Machine-learning estimates, not calculations

1. TiO2, interstitially diffusing Mn, q = +1, rutile: estimated HSE06 migration enthalpy 1.21 eV
2. wurtzite GaN (P63mc), single Hf atom replacing Ga as a nearest neighbour of one Li atom in an interstitial position: estimated HSE06 binding energy (positive if they attract) (Hf_Ga(+1) + Li_i(+1) → Hf_Ga–Li_i(+2)) -0.39 eV
3. MgO (Fm-3m), nearest-neighbour configuration of Ag substituting for Mg and Li on the Mg sublattice: estimated HSE06 binding energy for E_F pinned at the valence band's top 0.37 eV
4. hafnon, HfSiO4, H interstitial as a nearest neighbour of the Ga-on-Si substitution: ML-HSE06 fixed-charge binding energy (q = 0) 0.85 eV
5. SiGe, ordered as zinc blende (the real alloy is random), Co interstitial carrying total charge 0: ML-predicted r2SCAN energy barrier for diffusion (excluding formation) 0.4 eV
6. β-Ga2O3, Ba_Ga-O_i complex: ML-predicted HSE06 (remark: shallow levels aren't counted) thermodynamic +1/0 level above the valence band 1.09 eV
7. diamond (C), B_C-Sb_C complex: ML-predicted HSE06 (remark: shallow levels aren't counted) +1/0 thermodynamic level (from VBM) 0.67 eV
8. La2O3, Zr atom at an interstitial site in the +4 charge state, hexagonal: estimated r2SCAN migration barrier 1.74 eV
9. Ru, Li(Ru) diffusing via V(Ru), hcp: surrogate r2SCAN activation energy for migration 1.89 eV
10. bulk 2H-WSe2, substitutional carbon on the tungsten sublattice next to interstitial copper: ML-HSE06 (remark: shallow levels aren't counted) 0/-1 level relative to the VBM 0.46 eV
11. monoclinic HfO2, complex of As substituting for O and Sr substituting for Hf at nearest-neighbour separation: ML-estimated HSE06 binding energy associated with As_O(+5) + Sr_Hf(0) → As_O–Sr_Hf(+5) 3.28 eV
12. diamond cubic Si (Fd-3m), interstitial O atom and Re substituting for Si on neighbouring sites: estimated HSE06 pair binding energy for a Fermi level at the conduction band's bottom 0.37 eV